{"compound": "RbTlSiTe3", "space_group": "C2/m", "method": "ML-r²SCAN+rVV10", "predicted Eg [eV]": 1.3}
{"compound": "MgCa3(CO3)4", "space_group": "P2", "method": "ML-r²SCAN", "predicted Eg [eV]": 5.7}